Compound, Method, Remark, Work of separation [J/m²]
CdCl2 (0001) (R-3m)/MnTiO3 (10-14) (R-3) stack, ML-r²SCAN+rVV10, this method failed a lab check, 0.31